Surrogate-model predictions:

## P6/mmm SrAg5(10-10) on C2/m Ta2Te3(20-1)
ML-r2SCAN+rVV10 results
remark: this method failed a lab check
work of separation: 1.00 J/m²

## Fd-3m carbon (100) on top of Immm Na2PtO2 (011)
ML-r2SCAN+rVV10 results
remark: this method failed a lab check
work of separation: 0.88 J/m²

## P63/mmc Re(10-10) on Pnma Ca2GeO4(010)
ML-r2SCAN+rVV10 results
remark: this method failed a lab check
work of separation: 1.61 J/m²

## Pm-3m nickel monoaluminide (110) on top of Cmcm indium(I) iodide (001)
ML-r2SCAN+rVV10 results
remark: this method failed a lab check
work of separation: 0.75 J/m²

## Fm-3m calcium fluoride (111) on top of Pnma calcium titanate (001), lattice match 2
ML-r2SCAN+rVV10 results
remark: this method failed a lab check
work of separation: 1.07 J/m²

## P21/c molybdenum dioxide (10-1) on top of Pm-3m HfRu (110)
ML-r2SCAN+rVV10 results
remark: this method failed a lab check
work of separation: 3.38 J/m²

## I41md tantalum arsenide (103) on top of Pnma Ca3SiO (110)
ML-r2SCAN+rVV10 results
remark: this method failed a lab check
work of separation: 1.52 J/m²

## F-43m boron phosphide (110) on top of Fm-3m lead fluoride (111)
ML-r2SCAN+rVV10 results
remark: this method failed a lab check
work of separation: 0.98 J/m²

## Fm-3m palladium (100) on top of P63/mmc InGaO3 (0001)
ML-r2SCAN+rVV10 results
remark: this method failed a lab check
work of separation: 1.30 J/m²

## Fm-3m Co2FeSi (110) on top of P63/mmc carbon (0001)
ML-r2SCAN+rVV10 results
remark: this method failed a lab check
work of separation: 0.43 J/m²

## Fm-3m calcium oxide (100) on top of P312 SrGeTeO6 (11-20)
ML-r2SCAN+rVV10 results
remark: this method failed a lab check
work of separation: 1.25 J/m²

## Pm-3m HoHg(110) on Fm-3m Ir(111), fit 2
ML-r2SCAN+rVV10 results
remark: this method failed a lab check
work of separation: 4.08 J/m²

## P63/m silicon nitride (10-10) on top of R3c lithium niobate (11-20)
ML-r2SCAN+rVV10 results
remark: this method failed a lab check
work of separation: 2.48 J/m²

## Pm-3m strontium titanate (110) on top of I41/a barium molybdate (001)
ML-r2SCAN+rVV10 results
remark: this method failed a lab check
work of separation: 1.06 J/m²

## Fm-3m sodium iodide (100) on top of Pm-3m YPd3 (100), lattice match 3
ML-r2SCAN+rVV10 results
remark: this method failed a lab check
work of separation: 1.09 J/m²

## Pm-3m barium zirconate (110) on top of P-4m2 InGaP2 (001) [zincblende (100)], lattice match 2
ML-r2SCAN+rVV10 results
remark: this method failed a lab check
work of separation: 1.04 J/m²

## P-3m1 SrMg2As2 (0001) on top of Pm-3n Nb3Te (111)
ML-r2SCAN+rVV10 results
remark: this method failed a lab check
work of separation: 2.22 J/m²

## P42/mnm tantalum dioxide (100) on top of Pnma lanthanum indate (100)
ML-r2SCAN+rVV10 results
remark: this method failed a lab check
work of separation: 2.37 J/m²

## C2/m Ni3Sn4 (001) on top of Fm-3m barium sulfide (100), lattice match 2
ML-r2SCAN+rVV10 results
remark: this method failed a lab check
work of separation: 0.70 J/m²

## P-3m1 zirconium disulfide (0001) on top of Fm-3m barium fluoride (110)
ML-r2SCAN+rVV10 results
remark: this method failed a lab check
work of separation: 0.22 J/m²

## P21/m titanium trisulfide (001) on top of Fm-3m cobalt (100)
ML-r2SCAN+rVV10 results
remark: this method failed a lab check
work of separation: 2.04 J/m²

## P63mc aluminum nitride (11-20) on top of Pnma tin monosulfide (100)
ML-r2SCAN+rVV10 results
remark: this method failed a lab check
work of separation: 0.81 J/m²

## Fm-3m Cs2TeCl6(110) on F-43m GaAs(111)A, fit 2
ML-r2SCAN+rVV10 results
remark: this method failed a lab check
work of separation: 0.44 J/m²

## Pm-3m NdCd(110) on Pa-3 RuTe2(110)
ML-r2SCAN+rVV10 results
remark: this method failed a lab check
work of separation: 2.29 J/m²

## Pm-3m VTc (110) on top of P63/mmc Zr3Al3C5 (0001)
ML-r2SCAN+rVV10 results
remark: this method failed a lab check
work of separation: 3.61 J/m²

## Pbcn ditungsten carbide (010) on top of P63/mmc AuSn (10-11)
ML-r2SCAN+rVV10 results
remark: this method failed a lab check
work of separation: 3.16 J/m²

## Imma zinc orthostannate (001) [spinel (100)] on top of F-43m zinc selenide (110)
ML-r2SCAN+rVV10 results
remark: this method failed a lab check
work of separation: 0.82 J/m²

## Ima2 dicalcium aluminate (110) on top of I41/a strontium molybdate (101)
ML-r2SCAN+rVV10 results
remark: this method failed a lab check
work of separation: 1.46 J/m²

## Pa-3 zinc diselenide (100) on top of Pnma lanthanum indate (001)
ML-r2SCAN+rVV10 results
remark: this method failed a lab check
work of separation: 1.01 J/m²

## P-3m1 zirconium ditelluride (0001) on top of P3121 gallium arsenate (01-12)
ML-r2SCAN+rVV10 results
remark: this method failed a lab check
work of separation: 0.24 J/m²

## I4/mmm tungsten disilicide (001) on top of I4/mmm indium (001)
ML-r2SCAN+rVV10 results
remark: this method failed a lab check
work of separation: 1.83 J/m²

## C2/c bismuth vanadate (010) on top of F-43m aluminum antimonide (110)
ML-r2SCAN+rVV10 results
remark: this method failed a lab check
work of separation: 0.97 J/m²